Surrogate-model predictions

Within ML-predicted r2SCAN+rVV10, Cmc21 Si2N2O(110) grown on R-3c NaNO3(10-14) is found to have a work of separation of 1.1 J/m². P213 RhSi(110) grown on Fm-3m Cu(100) was studied in ML-predicted r2SCAN+rVV10, where its work of separation equals 2.9 J/m². P213 RhSi(110) on P-3m1 HfS2(0001) was studied in ML-predicted r2SCAN+rVV10 (remark: this method failed a lab check: work of separation), where its work of separation equals 0.4 J/m². Within ML-predicted r2SCAN+rVV10, Pm-3m RbGeI3(110) grown on F-43m ScNiSb(110) is found to have a work of separation of 1.3 J/m².